| Crystal | Space group | Case | Theory | Remark | Result |
|---|---|---|---|---|---|
| K2SnCl6(111) on top of Y6WO12(10-11) | - | - | ML-r2SCAN+rVV10 with HSE06 band edges | - | valence band lineup (K2SnCl6 measured from Y6WO12) -1.1 eV |
| Si(111)–WB2 interface, with interfacial Sb | - | - | ML-r2SCAN with HSE06 band edges | this method failed a lab check | E_c − E_F at the interface 0.4 eV |
| Bi(0001) on YPO4(100) (zircon structure) | - | - | ML-r2SCAN+rVV10 | this method failed a lab check | separation work 0.3 J/m2 |
| monoclinic V3ScO9 | P21/m | (100)-oriented surface | an ML model of the study of adsorption in HSE06+D4 (starting from r2SCAN's structures) | - | E_ads(S) from HSE06+D4 1.1 eV |